Surrogate-model predictions for known or invented materials

## Y7Ta3Ge7TeSe7 in P1
ML-DFT-r2SCAN results
reflectance at 650 nm: 39 %

## trigonal Ti$_2$Ag$_2$C in P$\bar{3}$m1
ML-DFT-r2SCAN results
cohesion energy: 5.0 eV atom⁻¹